Throughout this document, values are a machine-learned model's estimates of what the named functional would produce, not calculations or measurements. Some random noise has been added.

The value we adopt for the surrogate r2SCAN+rVV10 work of adhesion (energy per area to part the interface into relaxed surfaces, leaving the impurity where the energy is lower) of the Sr(111)/W-ended tungsten carbide-type WC(0001) interface with 5.1e14 C atoms per square centimetre (remark: this method has passed no lab check, and failed one on pairs that react) is 2.65 J/m2.
Modelling the first-neighbour pair formed by W at a site normally held by Be and one Pt atom in place of a host Be atom in BeO (P63mc) with surrogate HSE06, one finds that the neutral-pair binding energy is about 3.1 eV.
For an interstitial Co atom at the interface between YGe and Ge(001) (remark: an idealized interface), surrogate r2SCAN gives the interface segregation energy as -1.8 eV.
Going by surrogate r2SCAN, the work of adhesion (energy per area to part the interface into relaxed surfaces, leaving the impurity where the energy is lower) for the Ba(110)/fluorite-type ThO2(111) junction incorporating 5.8 atoms/nm² of B (remark: not checked against measurements) should be 0.29 J/m2.
Going by surrogate HSE06, the defect-pair binding energy (all species neutral, positive for attraction) for Sb on the Ge sublattice in the first coordination shell of a single Sr atom replacing Si in SiGe, ordered as zinc blende (the real alloy is random) should be 1.8 eV.
